Estimates for ideal, clean interfaces

[estimated r2SCAN+rVV10] I41/amd Mo2N(001) on R-3m NaTlO2(10-14) (remark: this method failed a lab check: work of separation): work of separation = 2.56 J/m²
[estimated r2SCAN+rVV10] Pnma Ir3Si4(100)/P21/m HfSe3(101) interface (remark: this method failed a lab check: work of separation): work of separation = 1.4 J/m²
[estimated r2SCAN+rVV10] Pmc21 ScAlN2(010) [wurtzite (10-10)]/I4/mmm Ca4P2O(001) interface: work of separation = 1.22 J/m²
[estimated r2SCAN+rVV10] P6/mmm La10Si8O3(10-10)/I4/mmm Pa(110) interface: work of separation = 2.48 J/m²
[estimated r2SCAN+rVV10] Fm-3m YH2(110) on I41/amd TiO2(101) (remark: this method failed a lab check: work of separation): work of separation = 1.83 J/m²
[estimated r2SCAN+rVV10] Cu(111) on a scheelite-type HfGeO4(112) substrate (remark: this method failed a lab check: a work of adhesion's change between two substrates): work of separation = 1.65 J/m²
[estimated r2SCAN+rVV10] Pm-3m VIr3(100)/I4/mmm Gd2BiO2(101) interface: work of separation = 2.68 J/m²
[estimated r2SCAN+rVV10] F-43m GaP(111)B/F-43m AlAs(111)A interface: work of separation = 2.71 J/m²
[estimated r2SCAN+rVV10] Fm-3m Pd(100) on I4/m Zr5Te4(110): work of separation = 2.6 J/m²
[estimated r2SCAN+rVV10] P-3m1 HfTe2(0001)/P63/mmc Tc(0001) interface: work of separation = 1.37 J/m²
[estimated r2SCAN+rVV10] Pnnm Zr2Se(100)/Im-3m Nb(110) interface: work of separation = 2.89 J/m²
[estimated r2SCAN+rVV10] P21/m HfS3(001)/I4/mmm Sr4As2O(001) interface: work of separation = 0.57 J/m²